Estimated by a model fitted to DFT

## cubic BN, missing boron atom beside lithium on the boron site
surrogate HSE06 results
binding energy (positive if they attract) (Li_B(0) + v_B(0) → Li_B–v_B(0)): 2.43 eV

## hexagonal GaN, O at a site normally held by N with Na at an interstitial site as its nearest neighbour
surrogate HSE06 results
binding energy at E_F = the valence band's top: -0.53 eV

## corundum (Al2O3), complex of carbon substituting for oxygen and an iron interstitial
estimated HSE06 results
fixed-charge binding energy for C_O(0) + Fe_i(+2) → C_O–Fe_i(+2): 2.27 eV

## 2H-MoS2, Se_S substitution beside La substituting for Mo
estimated HSE06 results
binding energy (positive if they attract) (La_Mo(+1) + Se_S(0) → La_Mo–Se_S(+1)): 0.12 eV

## monoclinic HfO2, first-neighbour pair formed by the Nb-on-Hf substitution and Br substituting for O
surrogate HSE06 results
binding energy of the complex formed via Br_O(+1) + Nb_Hf(+1) → Br_O–Nb_Hf(+2): -0.08 eV

## 2H-AlN, Cd in place of one Al atom paired with a V_Al vacancy
ML-HSE06 results
binding energy associated with Cd_Al(0) + v_Al(+1) → Cd_Al–v_Al(+1): 0.79 eV

## monoclinic ZrO2 (P21/c), 1NN complex of the Ni_i defect with F at a site normally held by O
ML-HSE06 results
binding energy (positive if they attract) (F_O(+1) + Ni_i(-1) → F_O–Ni_i(0)): 0.47 eV

## anatase TiO2, As on the O site paired with a W atom occupying a Ti site
surrogate HSE06 results
binding energy of the +1 complex: 0.71 eV